# Learned estimates of DFT results for materials that may not exist (not simulated directly)

- orthorhombic yttrium oxide (Y₂O) [Pnma, no. 62]: ML-r2SCAN+rVV10 incompressibility 73 GPa
- amorphous Si53Hf29Sr18 oxide: ML-r2SCAN with HSE06's shift (remark: a learned potential made the glass; this method failed a lab check) predicted Tauc gap energy E_T 6.18 eV
- Ge3MoN3 [P-62m], (10-12) surface: ML-r2SCAN meta-GGA work function 4.55 eV
- amorphous La79O21 oxynitride with 32% N: ML-r2SCAN with HSE06's shift (remark: a learned potential made the glass; this method failed a lab check) predicted Tauc gap energy E_T 3.04 eV